A fitted model's guesses for known or invented materials

When P21/c Ba2TiO4(10-1) on P3221 SiO2(01-11) is calculated with ML-r2SCAN+rVV10 with HSE06 band edges, the valence-band offset (Ba₂TiO₄ minus SiO₂) is 1.88 eV.
When rhombohedral PdCoO₂(011̄2) on top of orthorhombic SiS₂(010) is calculated with ML-r2SCAN+rVV10 with HSE06 band edges (remark: this method failed a lab check), the n-type Schottky barrier is 1.47 eV.